Surrogate-model predictions for materials that may not exist.

SnBaH2I2 (No. 123) / ML-r2SCAN+rVV10 shifted to the HSE06 gap / Δn(589 nm) 0.30
TcMoBr7 (No. 13) / ML-r2SCAN+rVV10 shifted to the HSE06 gap / Δn(589 nm) 0.50
sodium pertechnetate (NaTcO4) (No. 88) / ML-r2SCAN+U shifted to the HSE06 gap / Δn(589 nm) 0.0214
MgFePb3OF9 (P4/mmm) / ML-r2SCAN+U shifted to the HSE06 gap / Δn(589 nm) 0.038
V2SrSiO8 (No. 147) / ML-r2SCAN shifted to the HSE06 gap / Δn(589 nm) 0.038
BaC2S2Cl6F6 (No. 15) / ML-r2SCAN+rVV10 shifted to the HSE06 gap / Δn(589 nm) 0.205
Bi4GeS7 (No. 11) / ML-r2SCAN shifted to the HSE06 gap+SOC / Δn(589 nm) 0.62
H30C25N4O4 (P-1) / ML-r2SCAN shifted to the HSE06 gap / Δn(589 nm) 0.37
Rb2ZrBi2 (Ibam) / ML-r2SCAN+rVV10 shifted to the HSE06 gap / Δn(589 nm) 0.87
C4H4CuN3O3 (Pnma) / ML-r2SCAN+rVV10 shifted to the HSE06 gap / Δn(589 nm) 0.78
Mg4GaReO8 (Cmmm) / ML-r2SCAN shifted to the HSE06 gap / Δn(589 nm) 0.35
Cu2Mg28InAlO32 (Cmmm) / ML-r2SCAN shifted to the HSE06 gap / Δn(589 nm) 0.0217
ScSbO2Br2 (No. 25) / ML-r2SCAN+U+rVV10 shifted to the HSE06 gap / Δn(589 nm) 0.221
Rb3LaAc2S6 (C2/m) / ML-r2SCAN+rVV10 shifted to the HSE06 gap / Δn(589 nm) 0.111
Na2Gd2Pd3O10 (I4/mmm) / ML-r2SCAN shifted to the HSE06 gap / Δn(589 nm) 0.148
Se16H8Cl2F6NiO4 (No. 2) / ML-r2SCAN+rVV10 shifted to the HSE06 gap / Δn(589 nm) 0.44
KOF5 (No. 12) / ML-r2SCAN+rVV10 shifted to the HSE06 gap / Δn(589 nm) 0.72
Ba3Ca5Mo8O24 (P222) / ML-r2SCAN+U shifted to the HSE06 gap / Δn(589 nm) 0.81
SrMoOBr2 (P1) / ML-r2SCAN shifted to the HSE06 gap / Δn(589 nm) 0.26
NaSc2NbN4 (Fmm2) / ML-r2SCAN shifted to the HSE06 gap / Δn(589 nm) 0.37
PbGe7O16 (Immm) / ML-r2SCAN shifted to the HSE06 gap / Δn(589 nm) 0.083
YSiN2F (No. 11) / ML-r2SCAN shifted to the HSE06 gap / Δn(589 nm) 0.141
Cr2Ti3VP6O24 (No. 1) / ML-r2SCAN+U shifted to the HSE06 gap / Δn(589 nm) 0.235
HoNi2ScSr2O7 (No. 12) / ML-r2SCAN+U shifted to the HSE06 gap / Δn(589 nm) 0.081